{"compound": "amorphous Sn₂₃.₁Al₉Zn₄O₆₃.₈", "method": "ML-r2SCAN+rVV10", "remark": "a learned potential made the glass", "formation energy relative to the pure elements [eV per atom]": -2.05}
{"compound": "RhCo₃Ca₆O₁₂", "space_group": "P2₁/c", "method": "ML-r2SCAN+U", "modulus of rigidity [GPa]": 64}
{"compound": "amorphous Si₂₁.₄B₈.₉Al₅.₄O₆₄.₃", "method": "ML-r2SCAN", "remark": "a learned potential made the glass", "ε(0)": 4.01}
{"compound": "In₀.₉₃₇₅Ga₀.₀₆₂₅As₀.₉₃₇₅Sb₀.₀₆₂₅/AlAs heterostructure, (001) orientation, at the in-plane lattice constant of InAs", "method": "ML-HSE06 with spin–orbit coupling", "remark": "this method failed a lab check", "electron barrier from In₀.₉₃₇₅Ga₀.₀₆₂₅As₀.₉₃₇₅Sb₀.₀₆₂₅ into AlAs [eV]": 0.82}
{"compound": "amorphous germanium-arsenic-selenium (26 at.% Ge, 21 at.% As and 53 at.% Se)", "method": "ML-r2SCAN+rVV10", "remark": "a learned potential made the glass", "Young's modulus of elasticity [GPa]": 19.9}
{"compound": "Ge0.875Sn0.125/Si0.0625Ge0.84375Sn0.09375 on P(001)", "method": "ML-HSE06 with spin–orbit coupling", "remark": "this method failed a lab check", "hole barrier from Ge₀.₈₇₅Sn₀.₁₂₅ into Si₀.₀₆₂₅Ge₀.₈₄₃₇₅Sn₀.₀₉₃₇₅ [eV]": 0.10}
{"compound": "amorphous S57Al35Ta8 oxynitride with 20% N", "method": "ML-r2SCAN", "remark": "a learned potential made the glass", "energy of formation (E_form) [eV per atom]": -2.23}
{"compound": "GaSb/GaAsSb (Sb content 37.5%) heterostructure, (001) orientation, at the in-plane lattice constant of GaSb", "method": "ML-HSE06 with spin–orbit coupling", "remark": "this method failed a lab check", "hole barrier from GaSb into GaAs₀.₆₂₅Sb₀.₃₇₅ [eV]": 0.07}